Rough figures, taken from calculations and perturbed at random.

The table lists the approximate r2SCAN (Ansatz, on a learned potential's structure, mesh ang: 32) segregation energy per defect for the O-doped W Σ3(110) twist GB (interstitial site 1) as about -1.7 eV.
If approximate r2SCAN (VASP, on a learned potential's structure, cutoff ev: 450, grain ang: 14, mesh ang: 32, relaxed ang: 9, semicore: True) is used for the rhodium Σ11(113) boundary hosting oxygen in interstitial void no. 1, the resulting segregation energy per defect is about -1.20 eV.
In this work, the segregation energy per defect for the Mo Σ3(111) grain boundary with S substituted at the loose site at the approximate r2SCAN (VASP, on a learned potential's structure, cutoff ev: 450, mesh ang: 32, semicore: True) level is -2.54 eV.
Next is the Ir Σ9(221) grain boundary with a vacancy at the loose site, where approximate r2SCAN (VASP, on a learned potential's structure, cutoff ev: 450, mesh ang: 32) puts the segregation energy per defect at -1.28 eV.
The segregation energy per defect for a Σ3(112) grain boundary in W with C in hole 1, according to approximate r2SCAN, is about -1.79 eV.
With exchange and correlation described by approximate r2SCAN, the segregation energy per defect for a (10-13) GB in Ru interstitially doped with S at positions 1 and 3 is about -1.5 eV.
Method: approximate r2SCAN (Ansatz); property: segregation energy per defect; structure: the Co Σ5(310) GB with P_i (site 1) + B_i (site 3); value: about -1.35 eV.
For a Σ = 5 (210) copper grain boundary with sulfur segregated to both interstitial void 1 and the spacious substitutional site, the segregation energy per defect at the approximate r2SCAN (Ansatz, on a learned potential's structure, grain ang: 15, mesh ang: 32, relaxed ang: 10) level of theory is about -1.24 eV.
Result for a Σ = 5 (210) copper grain boundary with sulfur segregated to both interstitial void 1 and the spacious substitutional site, approximate HSE06 (Ansatz, on a learned potential's structure, mesh ang: 32) level, segregation energy per defect: about -1.26 eV.
The approximate r2SCAN data give the segregation energy per defect for a Σ11(113) GB in Ir with two O interstitials (sites 1 and 2) as about -2.01 eV.
Applied to a Σ27(552) grain boundary in Mo with S in hole 1, approximate r2SCAN (Ansatz, on a learned potential's structure, coarse mesh) gives the segregation energy per defect as -2.42 eV.
The value we adopt for the approximate r2SCAN (Ansatz, on a learned potential's structure, mesh ang: 32) segregation energy per defect of the Cu Σ27(115) GB with S segregated to the large-volume substitutional site is about -0.30 eV.
For a Σ9(221) copper bicrystal with carbon impurities occupying the boundary's interstitial positions 2 and 3 as well as its large-volume substitutional position, the segregation energy per defect expected from approximate r2SCAN (VASP, on a learned potential's structure, coarse mesh) is about -0.9 eV.
The approximate r2SCAN prediction for the segregation energy per defect of a Σ3(112) boundary in copper with S occupying interstitial void 1 and O substituting for Cu at the compressed site is -1.23 eV.
For a system consisting of the rhodium Σ11(113) boundary hosting phosphorus in interstitial void no. 1, the approximate r2SCAN (Ansatz, on a learned potential's structure, grain ang: 18, mesh ang: 48, relaxed ang: 10) segregation energy per defect is about -1.06 eV.
For the segregation energy per defect for a (21-30) grain boundary in Ru with interstitial C at site 1, the approximate LDA (Quantum ESPRESSO, on a learned potential's structure) value is about -1.93 eV.
Method: approximate r2SCAN (Ansatz, on a learned potential's structure, mesh ang: 32); property: segregation energy per defect; structure: the Ru (20-21) GB co-doped with S (interstitial position 1) and N (large-volume substitutional position); value: about -1.26 eV.
